formula & space group & method & result \\
\hline
Mg2ZnLa4 & P1 & ML-DFT (r2SCAN) & 633 nm reflectance 65.9 % \\
Y6CoPt5 & Cmmm & ML-DFT (r2SCAN) & current spin polarisation P 24 % \\
Ca2Ag2Ge3 & C2/m & ML-DFT (r2SCAN) & rms electron group velocity at EF 6.00 ×10⁵ m/s \\
La2MnTi4Si3 & P-4m2 & ML-DFT (r2SCAN) & cohesive energy (E_coh) 4.95 eV per atom \\
SnK8O6 & R-3 & ML-DFT (r2SCAN) & predicted band gap volume deformation potential -3.64 eV \\
BaNa17Li3PuAl6F44 & P1 & ML-r2SCAN shifted to the HSE06 gap & birefringence at 589 nm 0.0081 \\
Zn5Ni4Rh & P4/mmm & ML-DFT (r2SCAN) & ωp,max 5.33 eV \\
Ga2ZnTe4 & I-42m & ML-r2SCAN + spin-orbit coupling & conduction-band spin-splitting coefficient α 0.3212 eV Å \\
Al4Ga3Ca2Ge & P-4m2 & ML-DFT (r2SCAN) & Poisson's coefficient ν 0.319 \\
Rh3Pt3Sn2Co6Zn3 & Immm & ML-DFT (r2SCAN) & lowest of the three principal unscreened plasma energies 3.45 eV \\
Sn4Cs7Te7At & P4/n & ML-r2SCAN+rVV10 & slope of Eg versus pressure -73 meV/GPa \\
Sn2BF7 & Pnma & ML-r2SCAN+rVV10 & phonon free energy Fph(200 K) 36.8 meV per atom \\